a film of rhombohedral Sr<sub>2</sub>NI(0001) on orthorhombic Ca<sub>3</sub>Ti<sub>2</sub>O<sub>7</sub>(110) was studied in ML-r2SCAN+rVV10 (remark: this method failed a lab check), where its work per unit area to separate the interface into two free surfaces equals 0.27 J/m^2.

Within ML-r²SCAN, the Rh–Sc antisite pair in Sc<sub>4</sub>Co<sub>3</sub>RhO<sub>12</sub> (space group No. 4) (charge: 0) is found to have a formation energy of a close antisite pair of 0.78 eV.

Within ML-HSE, W<sub>2</sub>Fe<sub>2</sub>GaSb (space group No. 122) is found to have a clamped-ion dielectric permittivity ε(∞) of 22.9.

a film of cubic NbRh<sub>3</sub>(100) on tetragonal PbTiO<sub>3</sub>(100) was studied in ML-r2SCAN+rVV10 (remark: this method failed a lab check), where its work per unit area to separate the interface into two free surfaces equals 2.91 J/m^2.

the junction between Si<sub>0.375</sub>Ge<sub>0.625</sub> and ZnS<sub>0.25</sub>Se<sub>0.625</sub>Te<sub>0.125</sub>, pseudomorphic on Zn<sub>0.6875</sub>Cd<sub>0.3125</sub>Se(001) was studied in ML-HSE06+SOC (remark: this method failed a lab check), where its conduction band lineup (ZnS<sub>0.25</sub>Se<sub>0.625</sub>Te<sub>0.125</sub> measured from Si<sub>0.375</sub>Ge<sub>0.625</sub>) equals 0.28 eV.

Mg<sub>4</sub>Co(112) (space group No. 139) was studied in ML-r²SCAN, where its surface energy per unit area equals 0.87 J/m^2.

The (001) surface of V8Cr2Co (space group C2/m) was studied in ML-r²SCAN, where its surface energy per unit area equals 2.82 J/m^2.

Within ML-PBEsol+U, DyLu3S2O4 (space group R3) is found to have a clamped-ion dielectric permittivity ε(∞) of 5.15.

The (100) surface of Mg2Co (space group I4/mmm) was studied in ML-r²SCAN, where its workfunction equals 3.43 eV.

Within ML-r²SCAN, CrMnTe<sub>2</sub> (space group No. 38) is found to have a formation energy per atom of -0.40 eV atom⁻¹.

tetragonal La<sub>2</sub>Pd<sub>2</sub>O<sub>5</sub>(100) covered by cubic TiRu(110) was studied in ML-r2SCAN+rVV10 with HSE06 band edges (remark: this method failed a lab check), where its Schottky barrier to the conduction band equals 0.74 eV.

Ca2Ga2S5 (space group Pbca) was studied in ML-r²SCAN, where its hole eff. mass equals 1.86 m_e.

Within ML-HSE, Y<sub>2</sub>As<sub>4</sub>O<sub>9</sub> (space group No. 2) is found to have a predicted bandgap energy of 4.55 eV.

The (11-1) surface of MnAs4 (space group P-1) was studied in ML-r²SCAN, where its surface energy per unit area equals 0.53 J/m^2.

LuBi<sub>2</sub>O<sub>2</sub>Se<sub>2</sub>Br(102) (space group No. 107) was studied in ML-r²SCAN, where its surface energy per unit area equals 0.53 J/m^2.

The (111) surface of TmY3 (space group Pm-3m) was studied in ML-RPBE, where its E<sub>ad</sub> of O using RPBE equals -3.48 eV.

Within ML-r²SCAN, Pb<sub>2</sub>(O<sub>2</sub>)F<sub>2</sub>(110) (space group No. 12) (from the bulk band edges) is found to have a VBM depth below vacuum of 5.96 eV.

a NbRh<sub>3</sub>/GaAs(110) Schottky junction was studied in ML-r²SCAN, where its interfacial energy σ equals 0.66 J/m^2.

amorphous Sb76Mg16La8 oxide was studied in an ML model of a learned potential, where its mass density (ρ) equals 4.52 g/cc.

LaTiAsS<sub>6</sub> (space group No. 26) was studied in ML-r2SCAN+rVV10, where its predicted bandgap energy equals 0.65 eV.

Within ML-r2SCAN+rVV10 with HSE06 band edges, a vacant fluorine site in Si<sub>32</sub>H<sub>28</sub>F<sub>6</sub>N<sub>8</sub>O<sub>4</sub>Zn (space group No. 2) (remark: further charges may be stable) is found to have a (0/-1) defect level above the top of the valence band of 2.57 eV.

The (0001) surface of Nb3SbS6 (space group P-62m) was studied in ML-r²SCAN, where its surface energy per unit area equals 0.19 J/m^2.

Within ML-HSE, Y<sub>4</sub>GeSe<sub>2</sub> (space group No. 63) is found to have a predicted bandgap energy of 0.00 eV.

Within ML-r2SCAN+rVV10 with HSE06 band edges, the rhombohedral Sr<sub>3</sub>P<sub>2</sub>O<sub>8</sub>(01-15)/cubic Li<sub>2</sub>O(111) heterojunction is found to have a valence band lineup (Sr<sub>3</sub>P<sub>2</sub>O<sub>8</sub> measured from Li<sub>2</sub>O) of -2.01 eV.

Within ML-r2SCAN+rVV10, melt-quenched amorphous Si<sub>0.51</sub>Ta<sub>0.45</sub>Hf<sub>0.04</sub>O<sub>2.225</sub> (remark: a learned potential made the glass) is found to have a mass density (ρ) of 4.88 g/cc.

the tetragonal ZrGeO<sub>4</sub>(001)/rhombohedral InSe(0001) heterojunction, fit 2 was studied in ML-r2SCAN+rVV10 with HSE06 band edges, where its valence band lineup (ZrGeO<sub>4</sub> measured from InSe) equals -3.14 eV.

The (11-1) surface of C8H4Cu2IN5 (space group C2/c) was studied in ML-r²SCAN, where its VBM depth below vacuum equals 5.06 eV.

Within ML-HSE, La<sub>7</sub>SnGeAs<sub>7</sub> (space group No. 160) is found to have a clamped-ion dielectric permittivity ε(∞) of 14.3.

A neutral vacant oxygen site in SrV<sub>2</sub>(P<sub>2</sub>O<sub>7</sub>)<sub>2</sub> (space group No. 2) (at the O-rich extreme) was studied in ML-r²SCAN, where its defect formation energy equals 4.43 eV.

Within ML-r2SCAN+rVV10 with HSE06 band edges, the 1L-MoSi<sub>2</sub>N<sub>4</sub>/Co(0001) interface (remark: this method failed a lab check) is found to have a Schottky barrier to the conduction band of 0.40 eV.

Within ML-r²SCAN, BaCO<sub>3</sub>(011) (space group No. 62) (from the bulk band edges) is found to have a VBM depth below vacuum of 5.17 eV.

Within ML-r2SCAN with HSE06 band edges, substitutional carbon on the arsenic site in CsNaCa<sub>4</sub>SiAs<sub>2</sub> (space group No. 10) (growth conditions most conducive to defect formation) (remark: further charges may be stable) is found to have a midgap formation energy of 2.86 eV.